Surrogate-model predictions (not simulated directly).

With ML-r2SCAN+rVV10 with HSE06 band edges, we obtain for Pm-3m ZrIr3(111) on P31c Si3N4(10-10) (remark: this method failed a lab check) an n-type Schottky barrier height of 4.2 eV.
Calculations on the orthorhombic CuTe (001)/hexagonal MoSe2 (0001) interface with ML-r2SCAN+rVV10 with HSE06 band edges (remark: this method failed a lab check) yield an n-type Schottky barrier height of 0.8 eV.
Calculations on the cubic ScAs (100)/orthorhombic AgCuS (010) interface with ML-r2SCAN+rVV10 with HSE06 band edges (remark: this method failed a lab check) yield an n-type Schottky barrier height of 0.4 eV.
With ML-r2SCAN+rVV10 with HSE06 band edges, we obtain for the full-Heusler Co2FeAl (111)/orthorhombic Sc2Te3 (001) interface (remark: this method failed a lab check) an n-type Schottky barrier height of 0.1 eV.
With ML-r2SCAN+rVV10 with HSE06 band edges, we obtain for the delafossite PtCoO2 (0001)/orthorhombic In4Se3 (010) interface (remark: this method failed a lab check) an n-type Schottky barrier height of 0.1 eV.
Calculations on the hexagonal Zr (0001)/BiSBr (001) (P4/nmm) interface with ML-r2SCAN+rVV10 with HSE06 band edges (remark: this method failed a lab check) yield an n-type Schottky barrier height of -0.1 eV.
With ML-r2SCAN+rVV10 with HSE06 band edges, we obtain for the tetragonal WSi2 (110)/monoclinic GeS2 (001) interface (remark: this method failed a lab check) an n-type Schottky barrier height of 1.4 eV.
With ML-r2SCAN+rVV10 with HSE06 band edges, we obtain for the cubic LaZn (110)/monoclinic Cu2GeSe3 (010) interface (remark: this method failed a lab check) an n-type Schottky barrier height of -0.2 eV.
With ML-r2SCAN+rVV10 with HSE06 band edges, we obtain for the cubic HfN (100)/cubic AlAs (110) interface (remark: this method failed a lab check) an n-type Schottky barrier height of 1.1 eV.
Calculations on the Pu2C3-type Y2C3 (100)/tetragonal LaCuOS (001) interface with ML-r2SCAN+rVV10 with HSE06 band edges (remark: this method failed a lab check) yield an n-type Schottky barrier height of 1.3 eV.
Calculations on I4/mmm Hf3Te2(001) on I23 Bi12GeO20(100) with ML-r2SCAN+rVV10 with HSE06 band edges (remark: this method failed a lab check) yield an n-type Schottky barrier height of 1.3 eV.
With ML-r2SCAN+rVV10 with HSE06 band edges, we obtain for the face-centered cubic Rh (111)/tetragonal Bi2OS2 (001) interface (remark: this method failed a lab check) an n-type Schottky barrier height of -0.3 eV.
Calculations on Pbcn Mo2C(010) on P42/mnm TiO2(100) with ML-r2SCAN+rVV10 with HSE06 band edges (remark: this method failed a lab check) yield an n-type Schottky barrier height of 0.6 eV.
With ML-r2SCAN+rVV10 with HSE06 band edges, we obtain for the cubic ScPt (110)/orthorhombic Ba2ZnBi2 (011) interface (remark: this method failed a lab check) an n-type Schottky barrier height of 0.2 eV.
With ML-r2SCAN+rVV10 with HSE06 band edges, we obtain for the tetragonal Mn2Au (001)/monoclinic InGa3N4 (010) [wurtzite (11-20)] interface (remark: this method failed a lab check) an n-type Schottky barrier height of 0.3 eV.
With ML-r2SCAN+rVV10 with HSE06 band edges, we obtain for the cubic YSe (100)/tetragonal ZnSnP2 (110) interface (remark: this method failed a lab check) an n-type Schottky barrier height of 0.9 eV.
With ML-r2SCAN+rVV10 with HSE06 band edges, we obtain for the bcc Cr (100)/cubic PbS (110) interface (remark: this method failed a lab check) an n-type Schottky barrier height of -0.2 eV.
With ML-r2SCAN+rVV10 with HSE06 band edges, we obtain for Pbam Ru5Si3(010) on Fm-3m NaF(100) (remark: this method failed a lab check) an n-type Schottky barrier height of 3.3 eV.
With ML-r2SCAN+rVV10 with HSE06 band edges, we obtain for the cubic V3Sn (100)/trigonal SrMg2As2 (10-11) interface, lattice match 3 (remark: this method failed a lab check) an n-type Schottky barrier height of 0.6 eV.
Calculations on the monoclinic TaAs2 (20-1)/monoclinic As2Te3 (100) interface with ML-r2SCAN+rVV10 with HSE06 band edges (remark: this method failed a lab check) yield an n-type Schottky barrier height of 0.3 eV.
With ML-r2SCAN+rVV10 with HSE06 band edges, we obtain for Fm-3m Ca(111) on P6222 CrSi2(10-10) (remark: this method failed a lab check) an n-type Schottky barrier height of 1.1 eV.
With ML-r2SCAN+rVV10 with HSE06 band edges, we obtain for the cubic HfRu (111)/cubic GeTe (111) interface (remark: this method failed a lab check) an n-type Schottky barrier height of 0.2 eV.
Calculations on the hexagonal Ti (10-11)/hexagonal CdS (11-20) interface with ML-r2SCAN+rVV10 with HSE06 band edges (remark: this method failed a lab check) yield an n-type Schottky barrier height of -0.1 eV.
Calculations on the face-centered cubic Pb (100)/GdN (10-10) (P63mc) interface, lattice match 2 with ML-r2SCAN+rVV10 with HSE06 band edges (remark: this method failed a lab check; 4f levels left out) yield an n-type Schottky barrier height of 0.9 eV.